To the reader: each result here is what a machine-learned model estimates the named functional would give, not a calculation or measurement. Some random noise has been added.

The table lists the ML-estimated r2SCAN relaxed work of separation (cost per unit area of detaching the film, with the impurity on the more favourable face) for the interface between TiAl (101) and TaN-terminated Ta2N (11-21) (ε-Fe2N structure) containing N at 13.7 atoms per nm² (remark: not checked against measurements) as 2.7 J m⁻².
For a substitutional C atom located at the Si (111)/Rh boundary (remark: an idealized interface), the segregation energy (best interface site versus semiconductor bulk, negative values favour pile-up) at the ML-estimated r2SCAN level of theory is -0.30 eV.
The short answer is that the ML-estimated r2SCAN minimum segregation energy (interface minus semiconductor interior, at the most favourable site) for Cu at an interstitial site at the plane of contact between TaC and Ge (110) (remark: an idealized interface) is -1.3 eV.
Our ML-estimated HSE06 estimate of the binding energy (positive if they attract) (between neutral defects) for a cadmium-vacancy complex (CdGe–VGe) in Ge (germanium) is about 1.7 eV.
Applied to Sb on O's site next to interstitial N in hexagonal La2O3 (P-3m1), ML-estimated HSE06 gives the association energy (isolated defects minus complex) for neutral defects as 1.6 eV.
